Read every value below as a machine-learned estimate of what the stated method would give, not as a calculation or measurement. Some random noise has been added.

Note on the RuAl(110)/Mg-ended cubic perovskite-type KMgF3(001) interface after the addition of a sheet density of 7.4e14 S atoms per cm² (remark: not checked against measurements): interfacial work of separation with ML-estimated r2SCAN is 0.18 J/m2.
For the Zr(0001)/TiSi(110) (FeB structure) junction incorporating Mn at a dose of 6.1e14 cm^-2 (remark: this method has passed no lab check, and failed one on pairs that react), the relaxed separation work expected from ML-estimated r2SCAN+rVV10 is 3.6 J/m².
For the work of separation after relaxation for the Pb(111)/Nb-ended aluminium diboride-type NbB2(0001) stack with O at a dose of 1.2e15 cm^-2 between the layers (remark: not checked against measurements), the ML-estimated r2SCAN value is 0.3 J/m².
The ML-estimated r2SCAN relaxed separation energy per unit area for the Au(111)/TiSi(001) (FeB structure) interface with 4.2 atoms of H per square nanometre (remark: not checked against measurements) is about 1.91 J/m².
The ML-estimated r2SCAN value of the impurity-modified work of separation for an overlayer of Sn(100) on AlF3(11-20) (rhombohedral trifluoride structure) with 8.7e14 atoms/cm² of Cr at the buried interface (remark: not checked against measurements) is about 0.40 J/m2.
ML-estimated r2SCAN predicts the relaxed film-substrate work of separation for a layer of Ir(001) on a substrate of ruthenium diboride-type RuB2(110) with 1.1e15 H atoms per square centimetre sandwiched between them (remark: not checked against measurements) to be 2.46 J/m2.
When the Nb(110)/TiO2-ended BaTiO3(001) (cubic perovskite structure) junction incorporating 12.6 atoms/nm² of N (remark: this method failed a lab check: a work of adhesion's change between two substrates) is treated with ML-estimated r2SCAN+rVV10, the impurity-modified work of separation is 1.04 J/m².
As for Ru(0001) deposited over B at 4.6 atoms per nm² on YF3(001) (β-YF3 structure) (remark: this method failed a lab check: a work of adhesion's change between two substrates), the relaxed interfacial work of separation with ML-estimated r2SCAN+rVV10 comes out at 1.1 J/m2.
Note on a film of Sb(0001) on Hf-ended aluminium diboride-type HfB2(0001) with C impurities at 5.9e14 cm⁻² at the interface (remark: this method has passed no lab check, and failed one on pairs that react): work of separation (relaxed separated slabs minus the joined interface, per unit area, with the impurity on its preferred side) with ML-estimated r2SCAN+rVV10 is 1.40 J/m2.
The entry for the Fe(110)-on-Hf-ended SrHfO3(010) (orthorhombic perovskite structure) interface carrying 6.8 S atoms per square nanometre (remark: this method failed a lab check: a work of adhesion's change between two substrates) records the ML-estimated r2SCAN+rVV10 work of separation after relaxation as 0.6 J/m2.
Density functional theory with ML-estimated r2SCAN+rVV10 puts the interfacial work of separation for an interface holding an amount of H equivalent to 1 ML between Sn(100) and CoSi2(110) (fluorite structure) (remark: this method has passed no lab check, and failed one on pairs that react) at 0.9 J/m².
For a system consisting of a film of Au(001) on ReB2(10-10) (rhenium diboride structure) with N at 1/4 monolayer coverage at the interface (remark: this method has passed no lab check, and failed one on pairs that react), the ML-estimated r2SCAN+rVV10 relaxed separation energy per unit area is 2.64 J/m².
System: the Au(001)/monoclinic tungsten trioxide-type WO3(001) junction incorporating 1.15 ML of O (remark: not checked against measurements); functional: ML-estimated r2SCAN; work of separation (relaxed, with the impurity staying on whichever surface gives the lower energy): 0.03 J/m2.
For Co(0001) on Ta2O5(100) (B-type pentoxide structure) with S at an areal density of 2.5 nm^-2 trapped beneath the film (remark: this method failed a lab check: a work of adhesion's change between two substrates), the ML-estimated r2SCAN+rVV10 relaxed film-substrate work of separation is 0.6 J/m2.
Checked the ML-estimated r2SCAN+rVV10 relaxed work of adhesion for Ti-ended aluminium diboride-type TiB2(0001) coated with Au(111), with Mn impurities at 9.0e14 cm⁻² at the boundary (remark: this method has passed no lab check, and failed one on pairs that react) and got 3.81 J/m².
